Surrogate-model predictions for real and hypothetical materials

Mo12GaGe3 (space group Pmmm)
functional: ML-r²SCAN
intensity reflection coefficient at 550 nm: 59.3 %

YMgSbC (space group P-3m1)
functional: ML-r²SCAN
intensity reflection coefficient at 550 nm: 46.8 %

Pd13Ru4 (space group C2/m)
functional: ML-r²SCAN
intensity reflection coefficient at 550 nm: 73.5 %

SrLa4Y3Se8 (space group R-3m)
functional: ML-r²SCAN+rVV10
intensity reflection coefficient at 550 nm: 27.2 %

AuPd3Ni2 (space group Amm2)
functional: ML-r²SCAN
intensity reflection coefficient at 550 nm: 64.9 %

AlHfTi2 (space group Fm-3m)
functional: ML-r²SCAN
intensity reflection coefficient at 550 nm: 53.8 %

Cu3Si (space group Cmmm)
functional: ML-r²SCAN
intensity reflection coefficient at 550 nm: 65.0 %

NiNb2P (space group P21/m)
functional: ML-r²SCAN
intensity reflection coefficient at 550 nm: 51.8 %

GdTm2Ni3Ge6P (space group I4/mmm)
functional: ML-r²SCAN
intensity reflection coefficient at 550 nm: 51.4 %

Ni4Co3Al8B (space group P-42m)
functional: ML-r²SCAN
intensity reflection coefficient at 550 nm: 45.9 %

Rh4Pt3Ir6Fe2Cd6 (space group Pmmm)
functional: ML-r²SCAN
intensity reflection coefficient at 550 nm: 65.0 %

La4Mg10ZnCu (space group Cccm)
functional: ML-r²SCAN
intensity reflection coefficient at 550 nm: 67.3 %